Estimated by a model fitted to DFT

surrogate r²SCAN+rVV10 run on P63/mmc CrSb(0001) on Fm-3m Ag(110) finished: work of separation = 2 J/m²
surrogate r²SCAN+rVV10 run on Im-3m W(100) on P6/mmm YbSi2(10-11) finished: work of separation = 3.9 J/m²